Properties predicted by machine learning for possibly hypothetical materials (not calculations):

* YNbAsPdO [P-3m1]: ML-r2SCAN spectral width of the indefinite-permittivity range 0.045 eV
* intermetallic Cu3Ag2Ir4 [C2/m]: ML-r2SCAN spectral width of the indefinite-permittivity range 0.000 eV
* intermetallic SrCaNi [Cmcm]: ML-r2SCAN spectral width of the indefinite-permittivity range 0.000 eV
* Ca3Ag2 [P4/mbm]: ML-r2SCAN spectral width of the indefinite-permittivity range 0.000 eV
* intermetallic Mn3Ni2Cu4 [P63mc]: ML-r2SCAN spectral width of the indefinite-permittivity range 0.000 eV
* intermetallic Sr2PdRh2 [Immm]: ML-r2SCAN spectral width of the indefinite-permittivity range 0.368 eV
* Sc2LaPd6 [P6/mmm]: ML-r2SCAN spectral width of the indefinite-permittivity range 0.000 eV
* NaTa2C3 (sodium tantalum carbide) [P-3m1]: ML-r2SCAN spectral width of the indefinite-permittivity range 0.117 eV
* CaTbSeS [R3m]: ML-r2SCAN+rVV10 spectral width of the indefinite-permittivity range 0.018 eV
* Ti5Ta5Ge6 (titanium tantalum germanide) [Amm2]: ML-r2SCAN spectral width of the indefinite-permittivity range 0.000 eV
* MgGe2Bi2 [C2/m]: ML-r2SCAN+rVV10 spectral width of the indefinite-permittivity range 0.000 eV
* Cu4SbPtAu2 [Cm]: ML-r2SCAN spectral width of the indefinite-permittivity range 0.000 eV
* Ba4TeIrSN [P2/m]: ML-r2SCAN+rVV10 spectral width of the indefinite-permittivity range 0.115 eV
* Zr3ZnAl3 [C2/m]: ML-r2SCAN spectral width of the indefinite-permittivity range 0.000 eV
* intermetallic CaHfTaSn2 [I-4m2]: ML-r2SCAN spectral width of the indefinite-permittivity range 0.000 eV
* Cr4Cu4IrRh7 [P4/mmm]: ML-r2SCAN spectral width of the indefinite-permittivity range 0.000 eV
* Y2In3AlSn4 [P-4m2]: ML-r2SCAN spectral width of the indefinite-permittivity range 0.000 eV
* intermetallic Ti4MnCu3Cd2 [P4mm]: ML-r2SCAN spectral width of the indefinite-permittivity range 0.000 eV
* La5Mg6In3Si3Rh9 [P1]: ML-r2SCAN spectral width of the indefinite-permittivity range 0.000 eV
* intermetallic AgIn2Bi [P4/mmm]: ML-r2SCAN+rVV10 spectral width of the indefinite-permittivity range 0.000 eV
* Nb2Rh4Ge3Si [P-4m2]: ML-r2SCAN spectral width of the indefinite-permittivity range 0.000 eV
* Cr3FeReSi3 (chromium iron rhenium silicide) [P1]: ML-r2SCAN spectral width of the indefinite-permittivity range 0.000 eV
* Mg2Ni3CuSb4 [P-4m2]: ML-r2SCAN spectral width of the indefinite-permittivity range 0.000 eV
* Ti3Zn2In2P6Rh9 [I4/mmm]: ML-r2SCAN spectral width of the indefinite-permittivity range 0.000 eV